Provenance: each value below was estimated by a machine-learned model emulating the named method, and none was calculated or measured. Some random noise has been added.

Applied to a complex of a substitutional Y impurity at the Ga site and a substitutional Ni impurity at the Ga site in monoclinic Ga2O3, surrogate hybrid DFT (HSE06) gives the binding energy (positive if they attract) (between neutral defects) as 0.4 eV.
Next is Zr$_\text{i}$–Li$_\text{i}$ in ceria (CeO$_{2}$), where surrogate hybrid DFT (HSE06) puts the binding energy (positive if they attract) (between neutral defects) at 0.66 eV.
Our surrogate hybrid DFT (HSE06) estimate of the pair binding energy (energy cost of separating the pair) for neutral defects for S in an interstitial position paired with a Li atom occupying an Al lattice site in alpha-Al2O3 (R-3c, no. 167) is 3.6 eV.
Density functional theory with surrogate hybrid DFT (HSE06) puts the binding energy (positive if they attract) (between neutral defects) for the Sn_W-Cu_i associate in tungstenite (WS2) (P63/mmc) at about 0.9 eV.
For a system consisting of interstitial Cr next to interstitial Ta in InGaZnO4 (P2/m, an ordered alloy), the surrogate hybrid DFT (HSE06) pair binding energy (positive = bound) for neutral defects is 0.6 eV.
Entry for a pair made of lithium incorporated on the tin sublattice and a tin monovacancy in cassiterite (tin(IV) oxide): surrogate hybrid DFT (HSE06) binding energy (positive if they attract) (between neutral defects) = about -0.7 eV.
